Predictions of a model fitted to DFT for known or invented materials (not simulated directly)

Q: What does ML-r2SCAN+SOC give for Re16H16ClNO2S (P-1)?
A: The spin-splitting parameter α of the conduction band is 0.000 eV Å.

Task: estimate the ML-r2SCAN+SOC result for C8H24La2O20P4 (P-1).
Answer: spin-splitting parameter α of the conduction band 0.000 eV Å

Task: estimate the ML-r2SCAN+SOC result for Zr3B20As2H34C7O6 (P-1).
Answer: spin-splitting parameter α of the conduction band 0.000 eV Å

Q: What does ML-r2SCAN+SOC give for Cs2SrTe12O12 (P2/c)?
A: The spin-splitting parameter α of the conduction band is 0.000 eV Å.

Task: estimate the ML-r2SCAN+SOC result for CaNTe3 (P21/c).
Answer: spin-splitting parameter α of the conduction band 0.000 eV Å

Task: estimate the ML-r2SCAN+SOC result for Ac5Tl10Ga5Se12S18 (R3m).
Answer: spin-splitting parameter α of the conduction band 0.134 eV Å

Q: What does ML-r2SCAN+SOC give for IrSe2 (Pnma)?
A: The spin-splitting parameter α of the conduction band is 0.000 eV Å.

Q: What does ML-r2SCAN+SOC give for La4H8Li2O8 (P-1)?
A: The spin-splitting parameter α of the conduction band is 0.000 eV Å.